These calculated values have been blurred a little, so none is exact.

What does approximate HSE06 give for the metastable transition level ε(4+/3+) measured down from the CBM of a vacancy of O next to a vacancy of O in alpha-quartz GeO2 (P3121) (remark: v_O–v_O(+4) may not be converged)? about 2.9 eV.
If approximate r2SCAN is used for O-vacancy-assisted migration of O-site N in monoclinic ZrO2 (q = -1), the resulting upper limit on E_mig for 3D diffusion is 2.79 eV.
For W-vacancy-assisted migration of W-site Zn in bcc W, we find the approximate r2SCAN solute–vacancy binding energy E_b (E_b > 0 for attraction) to be 0.28 eV.
Note on Ga on Hf's site next to Y on Hf's site in HfZrO4 (Pc, an ordered alloy) (remark: some electrons of Ga_Hf–Y_Hf(-4) may be the host's own; the host may rearrange around Ga_Hf–Y_Hf(-4); some electrons of Ga_Hf(-3) may be the host's own; the host may rearrange around Ga_Hf(-3)): pairing energy (E_F at the CBM, energy cost of separating the pair) with approximate HSE06 is about -0.1 eV.
For the pairing energy (neutral defects, energy cost of separating the pair) for a defect pair of a Ge-on-Al substitution and a Zn-on-Al substitution (Ge_Al–Zn_Al) in α-Al2O3, the approximate HSE06 value is 5.4 eV.
Approximate r2SCAN (VASP, relaxed) puts the energy of segregation from the bulk for the S-for-Ge substitution at plane 3, site 6 (1 Ge + 3 Si coordination) in wide sample 7 of the a-Ti0.50(Si,Ge)0.50-on-Si0.5Ge0.5 contact at -0.96 eV.
With approximate HSE06, the pairing energy (neutral defects, energy cost of separating the pair) for a defect pair of a C-on-O substitution and an O-site vacancy (C_O–V_O) in quartz (SiO2) (P3221) (remark: C_O–v_O(0) has rearranged away from the named sites) is about 1.17 eV.
As for substitutional B on the Ga or In site at the In0.5Ga0.5P/GaAs(001) heterointerface (at a coverage of 1.56 × 10¹⁴ atoms cm⁻²), the partition energy E_part (in In0.5Ga0.5P − in GaAs) with approximate HSE06 comes out at about -0.03 eV.
The short answer is that the approximate r2SCAN+rVV10 with HSE06 band edges valence band step from InAs to CuAlTe2 for cubic indium arsenide (110) covered by chalcopyrite copper aluminum ditelluride (110) is about 0.1 eV.
Approximate r2SCAN (VASP, unrelaxed, k points: 8) puts the energy of segregation from the bulk for As substituting for Ge in plane 3 (site 1, 4 Ge neighbors) at the a-Ti0.50Ge0.50/Ge interface, sample 2 at -1.08 eV.
